{"formula": "TaC on F-terminated diamond(111)", "xc": "ML-r²SCAN", "interface energy [J/m2]": -3.40}